Values estimated by a neural network for real and hypothetical materials (not simulated directly).

* CaY6SbS7 in R3m, No. 160: ML-r²SCAN+rVV10 modulus of rigidity 48.9 GPa
* Ba4Sc8Sn3Se3S6 in P4/mmm, No. 123: ML-r²SCAN+rVV10 modulus of rigidity 36.8 GPa